Estimated by a model fitted to DFT

With surrogate HSE, we obtain for the Zr-H pair (Zr_{Be}–H_{i}) in alpha-BeO an association energy (EF = Ev + Eg/2, positive if bound) of 2.16 eV.

Calculations on the S-Li pair (S_{O}–Li_{i}) in monoclinic ZrO2 with ML-HSE yield an association energy (S_{O}^{×} + Li_{i}^{×} ⇌ (S_{O}–Li_{i})^{×}, positive if bound) of 0.27 eV.